Estimates, from a fitted model

# ML-estimated band gap E_g [eV]; ML-estimated static dielectric constant
Mg<sub>0.97</sub>Ni<sub>0.03</sub>Ta<sub>2</sub>O<sub>6</sub> 4.2, 29.8
Ga<sub>1.7</sub>Cu<sub>0.55</sub>S<sub>2.45</sub> 2.5, 9.3
Ba2PdCl6 2.2, 7.5
KNa3Zn3Si2S9 3.7, 8.7
HgTe0.48Ti0.12Se0.35O0.05 0.49, 28.8
LaTaBiBrO<sub>5</sub> 2.9, 40.1
SrY<sub>2</sub>SnO<sub>6</sub> 4.8, 15.7
RbV<sub>2</sub>PtTe<sub>10</sub> 0.41, 19.6
CuHgSbS<sub>3</sub> 1.3, 25.5
Ga<sub>1.9</sub>Sn<sub>0.1</sub>O<sub>3</sub> 4.9, 12.1
Na<sub>0.91</sub>Li<sub>0.09</sub>AsS<sub>2</sub> 2.2, 14.6
Mg<sub>0.96</sub>Fe<sub>0.04</sub>CO<sub>3</sub> 4.4, 6.7
RbCl0.17Br0.83 (space group Fm-3m) 7.0, 4.82
Rb2NbTlSe4 2.1, 11.2
Na<sub>2</sub>ZnCu<sub>16</sub>Ge<sub>4</sub>S<sub>18</sub> 2.0, 10.2
CsPbBr<sub>0.92</sub>Cl<sub>2.08</sub> 2.7, 26.1
Sr<sub>2</sub>Te<sub>6</sub>MnGe<sub>2</sub>O 1.1, 13.5
LaCdTeO 2.1, 20.4
BaNaVO4 3.7, 11.4
Hf<sub>0.96</sub>Ti<sub>0.04</sub>PbO<sub>3</sub> 3.6, 121
KPb<sub>2</sub>Br<sub>5</sub> 3.5, 23.4
Eu2ZnSi2S6O 2.6, 9.1
CuNaPr2S4 (space group Cmcm) 1.9, 14.9
HfSeTe 0.47, 31.1
Co<sub>2</sub>GeMoO<sub>7</sub> 2.4, 10.7
AgF<sub>0.95</sub>Cl<sub>0.05</sub> 2.9, 9.6
KV(HO<sub>2</sub>)<sub>2</sub> 3.3, 7.4
tetragonal CsCuMnSe<sub>2</sub> (space group I4/mmm) 2.2, 10.6
BaInCuS3 2.2, 12.9
KSiBiSe<sub>4</sub> 1.6, 20.6
Nd4InBiS9 1.8, 26.3
In2FeSb6Se13 0.80, 62